Q: What does ML-DFT-r2SCAN give for Co2Nb5 (P63/mmc)?
A: The DOS-weighted average phonon frequency ω_av is 170 cm-1.

Task: estimate the ML-DFT-r2SCAN result for Sr2ErRuO6 (Fm-3m).
Answer: DOS-weighted average phonon frequency ω_av 301 cm-1

Task: estimate the ML-r2SCAN+U result for TlCoF3 (C2/m).
Answer: DOS-weighted average phonon frequency ω_av 193 cm-1

Task: estimate the ML-r2SCAN+U result for Ca2MgWO6 (R3).
Answer: DOS-weighted average phonon frequency ω_av 358 cm-1

Task: estimate the ML-DFT-r2SCAN result for Na3FeS3 (P21/c).
Answer: DOS-weighted average phonon frequency ω_av 183 cm-1

Task: estimate the ML-DFT-r2SCAN result for Tl3NO4 (P63).
Answer: DOS-weighted average phonon frequency ω_av 323 cm-1

Task: estimate the ML-r2SCAN+rVV10 result for BaYAgTe2Se (C2/m).
Answer: DOS-weighted average phonon frequency ω_av 103 cm-1

Task: estimate the ML-DFT-r2SCAN result for Ca3ZnN (Pm-3m).
Answer: DOS-weighted average phonon frequency ω_av 187 cm-1

Task: estimate the ML-r2SCAN+U result for SrVF5 (C2/c).
Answer: DOS-weighted average phonon frequency ω_av 261 cm-1

Task: estimate the ML-r2SCAN+rVV10 result for Ba5N4 (Cmce).
Answer: DOS-weighted average phonon frequency ω_av 180 cm-1

Q: What does ML-DFT-r2SCAN give for Y2AlAgSeO4 (P4mm)?
A: The DOS-weighted average phonon frequency ω_av is 305 cm-1.

Q: What does ML-DFT-r2SCAN give for Ca2(CO3)F2 (P-1)?
A: The DOS-weighted average phonon frequency ω_av is 437 cm-1.

Q: What does ML-r2SCAN+rVV10 give for Ti3WSe8 (Cm)?
A: The DOS-weighted average phonon frequency ω_av is 177 cm-1.

Q: What does ML-r2SCAN+U give for Sr2MnWO6 (R3)?
A: The DOS-weighted average phonon frequency ω_av is 305 cm-1.

Task: estimate the ML-DFT-r2SCAN result for Co6Al5Cr (Cmmm).
Answer: DOS-weighted average phonon frequency ω_av 271 cm-1

Task: estimate the ML-DFT-r2SCAN result for Pd5Cu5Si2 (F-43m).
Answer: DOS-weighted average phonon frequency ω_av 169 cm-1

Task: estimate the ML-DFT-r2SCAN result for Sr5Ru2O9Br2 (P63/mmc).
Answer: DOS-weighted average phonon frequency ω_av 278 cm-1

Task: estimate the ML-r2SCAN+rVV10 result for YTi2S6 (C2/m).
Answer: DOS-weighted average phonon frequency ω_av 217 cm-1

Task: estimate the ML-r2SCAN+rVV10 result for MgSc2S4 (Cmcm).
Answer: DOS-weighted average phonon frequency ω_av 225 cm-1

Q: What does ML-DFT-r2SCAN give for CaCo2As2 (I4/mmm)?
A: The DOS-weighted average phonon frequency ω_av is 186 cm-1.

Q: What does ML-DFT-r2SCAN give for Ra3Sr3I2BrN3 (Cm)?
A: The DOS-weighted average phonon frequency ω_av is 142 cm-1.

Q: What does ML-DFT-r2SCAN give for LaScGa6 (P4/mmm)?
A: The DOS-weighted average phonon frequency ω_av is 129 cm-1.

Q: What does ML-r2SCAN+rVV10 give for In3GaP4 (P-43m)?
A: The DOS-weighted average phonon frequency ω_av is 216 cm-1.

Task: estimate the ML-r2SCAN+rVV10 result for Rb2S3 (Cmc21).
Answer: DOS-weighted average phonon frequency ω_av 155 cm-1

Task: estimate the ML-DFT-r2SCAN result for NaCaAlH6 (F-43m).
Answer: DOS-weighted average phonon frequency ω_av 765 cm-1

Task: estimate the ML-r2SCAN+U result for Na3Cr(NO2)6 (R-3).
Answer: DOS-weighted average phonon frequency ω_av 509 cm-1

Task: estimate the ML-r2SCAN+rVV10 result for CrTaS4 (P-6m2).
Answer: DOS-weighted average phonon frequency ω_av 258 cm-1

Q: What does ML-DFT-r2SCAN give for Ba5Ru2O9Cl2 (P63/mmc)?
A: The DOS-weighted average phonon frequency ω_av is 260 cm-1.

Task: estimate the ML-DFT-r2SCAN result for Tl2CuVSe4 (C2/c).
Answer: DOS-weighted average phonon frequency ω_av 125 cm-1

Task: estimate the ML-r2SCAN+U result for Co12As7PO32 (R-3m).
Answer: DOS-weighted average phonon frequency ω_av 402 cm-1

Q: What does ML-DFT-r2SCAN give for PdCS2 (C2/c)?
A: The DOS-weighted average phonon frequency ω_av is 356 cm-1.

Task: estimate the ML-DFT-r2SCAN result for orthorhombic perovskite HoGaO3.
Answer: DOS-weighted average phonon frequency ω_av 343 cm-1